Estimated by a model fitted to DFT

Q: What does ML-predicted r2SCAN+rVV10 give for the LaNi$_2$(100)/Ca$_3$VN$_3$(100) interface (remark: this method failed a lab check: work of separation)?
A: The work of separation is 1.53 J/m2.

Task: estimate the ML-predicted r2SCAN+rVV10 result for the CaSO$_4$(001)/P(010) interface.
Answer: work of separation 0.23 J/m2

Task: estimate the ML-predicted r2SCAN+rVV10 result for the Mo$_3$B$_2$(201)/ThP(100) interface.
Answer: work of separation 2.44 J/m2

Q: What does ML-predicted r2SCAN+rVV10 give for I-42d ZnSiAs2(110) on Pnma LaGaO3(100)?
A: The work of separation is 1.46 J/m2.

Q: What does ML-predicted r2SCAN+rVV10 give for the ZnV$_2$O$_6$(001)/AlF$_3$(01$\bar{1}$2) interface?
A: The work of separation is 0.73 J/m2.

Task: estimate the ML-predicted r2SCAN+rVV10 result for the TaSi$_2$(0001)/MgB$_2$(10$\bar{1}$1) interface.
Answer: work of separation 2.92 J/m2

Q: What does ML-predicted r2SCAN+rVV10 give for the LaZn(100)/cubic ZnS(110) interface (remark: this method failed a lab check: work of separation)?
A: The work of separation is 1.65 J/m2.

Q: What does ML-predicted r2SCAN+rVV10 give for the BaAg$_5$(10$\bar{1}$0)/Te$_2$SO$_7$(010) interface (remark: this method failed a lab check: work of separation)?
A: The work of separation is 0.77 J/m2.

Task: estimate the ML-predicted r2SCAN+rVV10 result for the Y$_3$Ge$_4$(001)/Ti(0001) interface.
Answer: work of separation 3.08 J/m2

Q: What does ML-predicted r2SCAN+rVV10 give for F-43m ZrCoBi(100) on Fd-3m Si(100)?
A: The work of separation is 2.45 J/m2.

Q: What does ML-predicted r2SCAN+rVV10 give for the SnSb$_2$Te$_4$(0001)/CaF$_2$(111) interface?
A: The work of separation is 0.19 J/m2.

Q: What does ML-predicted r2SCAN+rVV10 give for the K$_2$MgH$_4$(001)/AlO$_2$H(100) interface?
A: The work of separation is 0.4 J/m2.

Q: What does ML-predicted r2SCAN+rVV10 give for the Ta(110)/Mo(100) interface?
A: The work of separation is 4.95 J/m2.

Task: estimate the ML-predicted r2SCAN+rVV10 result for the Cu$_2$HgSiTe$_4$(001)/SrS(100) interface.
Answer: work of separation 0.64 J/m2

Q: What does ML-predicted r2SCAN+rVV10 give for Pm-3m ThRh3(100) on Pm-3m FeCo(110)?
A: The work of separation is 4.36 J/m2.

Q: What does ML-predicted r2SCAN+rVV10 give for the ThN(100)/PdS$_2$(001) interface (remark: this method failed a lab check: work of separation)?
A: The work of separation is 1.62 J/m2.